# Learned estimates of DFT results for known or invented materials (not first-principles results)

The Mn interstitial (Mnᵢ) in Sc₂SeS₂ in Immm was studied in an ML model of the study of a defect (r²SCAN+rVV10, against HSE06's band edges) (remark: further charges may be stable), where its defect formation enthalpy at mid-gap EF under the growth conditions most favourable to the defect equals -0.4 eV. La₃Cu₈Ga₃ in C2/m was studied in ML-DFT (r2SCAN), where its intraband plasma frequency equals 3.3 eV. Within ML-DFT (r2SCAN), the (001) surface of TiMo3B4 in Pmm2 is found to have a r²SCAN ΔE_ads(H) of -0.8 eV. The (10-11) surface plane of Hf₂Te₃ in P3m1 was studied in ML-r²SCAN+rVV10, where its workfunction equals 4.4 eV. GaNiCu3 in R-3m was studied in ML-DFT (r2SCAN), where its compression modulus equals 154 GPa. Within ML-r²SCAN+rVV10, monolayer GaSe on a RhTe₂ electrode is found to have a work of separation without relaxation of 0.3 J m⁻². amorphous ZnHfO₃ on a GaN substrate was studied in ML-r²SCAN with hybrid band edges (remark: a learned potential made the glass; this method failed a lab check), where its barrier height for electrons going from GaN to ZnHfO₃ equals 1.0 eV. Within ML-r²SCAN+rVV10, amorphous Si₃₆.₆B₅O₁₄N₄₄.₄ (remark: a learned potential made the glass) is found to have an elastic modulus of 211 GPa. Within ML-r²SCAN with HSE06 band edges, BePd on AlN(0001) (remark: this method failed a lab check) is found to have an n-type Schottky barrier height of 3.0 eV. Within ML-DFT (r2SCAN), a pair of Fe_Zn and Zn_Fe antisite defects in Fe₃ZnC in Pm-3m (charge: 0) is found to have a formation energy of a close antisite pair of 1.5 eV. Within ML-DFT (r2SCAN), a film of Fe₃Si on diamond(110) is found to have an interfacial energy γ of 4.6 J m⁻². SiO₂/HfO₂ (amorphous, oxide dipole layer with W/Ca = 75/25) was studied in ML-DFT (r2SCAN) (remark: a learned potential made the glass; this method failed a lab check; the HfO2 is largely crystalline), where its Vt shift equals -0.37 V. Within ML-r²SCAN+rVV10, a film of I4/mcm Fe₂B(211) on Fd-3m Si(110) (remark: this method failed a lab check) is found to have a work of separation W_sep of 3.2 J m⁻². Within ML-hybrid DFT (HSE06), Rb₂V₄O₁₁ in R-3c is found to have an estimated band gap of 3.4 eV. A pair of Zr_Ca and Ca_Zr antisite defects in Zr₂CaN in P6₃/mmc (charge: 0) was studied in ML-DFT (r2SCAN), where its formation energy of a close antisite pair equals 1.7 eV. Within ML-r²SCAN+rVV10, K2MgNp2S6 in C2/m is found to have an average electron effective mass of 11 mₑ.